Approximate values: calculated results with some random noise added.

In approximate r2SCAN+rVV10, the work of separation W_sep associated with Ir3Si(001) on top of Ta6S(10-1) is 4.7 J m-2.
Note on Ba2NF(0001) on top of hexagonal MoTe2(0001): work of separation W_sep with approximate r2SCAN+rVV10 is about 0.02 J m-2.
For the work of separation W_sep for Al3Sc(111) on PtCoO2(01−12) (remark: this method failed its lab check), the approximate r2SCAN+rVV10 value is about 2.36 J m-2.
According to approximate r2SCAN+rVV10, the work of separation W_sep for Cu2ZnSnSe4(100) on top of KI(100) equals about 0.09 J m-2.
Modelling GaAs(100) on top of LiOH(001) with approximate r2SCAN+rVV10, one finds that the work of separation W_sep is about 0.2 J m-2.
Within the approximate r2SCAN+rVV10 approximation, the work of separation W_sep for CuAu(101) on corundum-type In2O3(0001) (remark: this method failed a lab check: a work of adhesion's change between two substrates) takes the value 1.50 J m-2.
The work of separation W_sep that approximate r2SCAN+rVV10 assigns to P21/c GeS2(001) on I222 Ag2BaSnS4(010) is 0.3 J m-2.
